Predictions of a model fitted to DFT

When InP/In0.75Al0.25As0.4375P0.5625 on In0.25Al0.75As(001) is calculated with ML-HSE06 + SOC (remark: this method failed a lab check), the ΔE_v (first layer relative to the second layer) is -0.09 eV.

We ran ML-HSE06 + SOC on the ZnxCd1−xSe (x = 0.375)–ZnxMg1−xSe (x = 0.25) heterointerface on GaAs0.5Sb0.5(001) (remark: this method failed a lab check) and found that its ΔE_v (first layer relative to the second layer) is 0.64 eV.

We ran ML-HSE06 + SOC on the InAs–InxGa1−xAs (x = 0.0625) heterointerface on GaAs(001) (remark: this method failed a lab check) and found that its ΔE_v (first layer relative to the second layer) is 0.33 eV.

We ran ML-HSE06 + SOC on Ge/ZnS0.625Te0.375 on InP(001) (remark: this method failed a lab check) and found that its ΔE_v (first layer relative to the second layer) is 1.04 eV.

When the In0.125Ga0.875As0.9375Sb0.0625–Si1−xGex (x = 0.84375) heterointerface on Si(001) is calculated with ML-HSE06 + SOC (remark: this method failed a lab check), the ΔE_v (first layer relative to the second layer) is -0.24 eV.

We ran ML-HSE06 + SOC on the Sn–GaAs heterointerface on Ge(001) (remark: this method failed a lab check) and found that its ΔE_v (first layer relative to the second layer) is 0.63 eV.

When In0.5Al0.5As/In0.25Ga0.75As on In0.25Ga0.75As(001) is calculated with ML-HSE06 + SOC (remark: this method failed a lab check), the ΔE_v (first layer relative to the second layer) is -0.21 eV.

We ran ML-HSE06 + SOC on the InxAl1−xAs (x = 0.4375)–GaxAl1−xSb (x = 0.3125) heterointerface on In0.75Al0.25As(001) (remark: this method failed a lab check) and found that its ΔE_v (first layer relative to the second layer) is -0.71 eV.

We ran ML-HSE06 + SOC on the GaSb–AlxGa1−xSb (x = 0.0625) heterointerface on ZnSe0.3125Te0.6875(110) (remark: this method failed a lab check) and found that its ΔE_v (first layer relative to the second layer) is 0.01 eV.

We ran ML-HSE06 + SOC on the GaAs1−xSbx (x = 0.5)–InxAl1−xP (x = 0.1875) heterointerface on InP(001) (remark: this method failed a lab check) and found that its ΔE_v (first layer relative to the second layer) is 0.98 eV.

When the MgS1−xTex (x = 0.8125)–CdxMg1−xTe (x = 0.6875) heterointerface on CdS0.5Se0.5(001) is calculated with ML-HSE06 + SOC (remark: this method failed a lab check), the ΔE_v (first layer relative to the second layer) is -0.60 eV.

When the Ge1−xSnx (x = 0.03125)–Si1−xGex (x = 0.4375) heterointerface on Si0.5Ge0.5(110) is calculated with ML-HSE06 + SOC (remark: this method failed a lab check), the ΔE_v (first layer relative to the second layer) is 0.65 eV.

We ran ML-HSE06 + SOC on the AlAs1−xSbx (x = 0.4375)–In0.8125Ga0.1875As0.8125P0.1875 heterointerface on InP(001) (remark: this method failed a lab check) and found that its ΔE_v (first layer relative to the second layer) is -0.06 eV.

When the Si–AlAs1−xPx (x = 0.0625) heterointerface on GaAs(110) is calculated with ML-HSE06 + SOC (remark: this method failed a lab check), the ΔE_v (first layer relative to the second layer) is 0.52 eV.

When the In0.3125Al0.375Ga0.3125As–In0.125Al0.875As0.8125Sb0.1875 heterointerface on InP(001) is calculated with ML-HSE06 + SOC (remark: this method failed a lab check), the ΔE_v (first layer relative to the second layer) is 0.06 eV.

When Al0.25Ga0.75As/Al0.0625Ga0.9375As on GaAs(110) is calculated with ML-HSE06 + SOC (remark: this method failed a lab check), the ΔE_v (first layer relative to the second layer) is -0.11 eV.

We ran ML-HSE06 + SOC on GaAs0.875P0.125/In0.0625Al0.25Ga0.6875P on GaAs(001) (remark: this method failed a lab check) and found that its ΔE_v (first layer relative to the second layer) is 0.42 eV.

When the Hg0.375Cd0.625S0.3125Se0.6875–In0.1875Al0.8125As0.375Sb0.625 heterointerface on InAs(001) is calculated with ML-HSE06 + SOC (remark: this method failed a lab check), the ΔE_v (first layer relative to the second layer) is -0.78 eV.

When AlP/Si0.3125Ge0.6875 on GaAs(110) is calculated with ML-HSE06 + SOC (remark: this method failed a lab check), the ΔE_v (first layer relative to the second layer) is -1.35 eV.

We ran ML-HSE06 + SOC on the Si1−xGex (x = 0.90625)–In0.75Ga0.25As0.875P0.125 heterointerface on GaAs(001) (remark: this method failed a lab check) and found that its ΔE_v (first layer relative to the second layer) is 0.29 eV.

When the InAs–GaAs1−xSbx (x = 0.25) heterointerface on InP(001) is calculated with ML-HSE06 + SOC (remark: this method failed a lab check), the ΔE_v (first layer relative to the second layer) is -0.16 eV.

When the HgxMg1−xTe (x = 0.375)–CdxMg1−xTe (x = 0.75) heterointerface on CdTe(001) is calculated with ML-HSE06 + SOC (remark: this method failed a lab check), the ΔE_v (first layer relative to the second layer) is -0.01 eV.

When the ZnTe–MgS0.0625Se0.4375Te0.5 heterointerface on GaAs(001) is calculated with ML-HSE06 + SOC (remark: this method failed a lab check), the ΔE_v (first layer relative to the second layer) is 0.99 eV.

We ran ML-HSE06 + SOC on the MgTe–Hg0.25Cd0.625Mg0.125Te heterointerface on CdTe(001) (remark: this method failed a lab check) and found that its ΔE_v (first layer relative to the second layer) is -0.71 eV.

When the GaP1−xSbx (x = 0.625)–GaAs heterointerface on AlAs0.1875P0.8125(001) is calculated with ML-HSE06 + SOC (remark: this method failed a lab check), the ΔE_v (first layer relative to the second layer) is 0.73 eV.

When CdSe0.875Te0.125/In0.0625Al0.5Ga0.4375Sb on In0.0625Al0.9375Sb(001) is calculated with ML-HSE06 + SOC (remark: this method failed a lab check), the ΔE_v (first layer relative to the second layer) is -1.08 eV.

We ran ML-HSE06 + SOC on the InP–Ge heterointerface on In0.25Ga0.75P(001) (remark: this method failed a lab check) and found that its ΔE_v (first layer relative to the second layer) is -0.84 eV.

We ran ML-HSE06 + SOC on the AlAs1−xSbx (x = 0.0625)–Al0.125Ga0.875As0.5625Sb0.4375 heterointerface on GaAs(001) (remark: this method failed a lab check) and found that its ΔE_v (first layer relative to the second layer) is -0.97 eV.

We ran ML-HSE06 + SOC on In0.9375Al0.0625P/In0.25Al0.125Ga0.625As on InP(001) (remark: this method failed a lab check) and found that its ΔE_v (first layer relative to the second layer) is -0.48 eV.

We ran ML-HSE06 + SOC on In0.8125Ga0.1875P/In0.6875Ga0.3125P on InP(001) (remark: this method failed a lab check) and found that its ΔE_v (first layer relative to the second layer) is -0.06 eV.

When the ZnxCd1−xSe (x = 0.375)–In0.625Ga0.375As0.5625Sb0.4375 heterointerface on Zn0.625Cd0.375Te(001) is calculated with ML-HSE06 + SOC (remark: this method failed a lab check), the ΔE_v (first layer relative to the second layer) is -1.00 eV.

We ran ML-HSE06 + SOC on In0.5625Al0.4375As0.875Sb0.125/InAs on GaSb(001) (remark: this method failed a lab check) and found that its ΔE_v (first layer relative to the second layer) is 0.01 eV.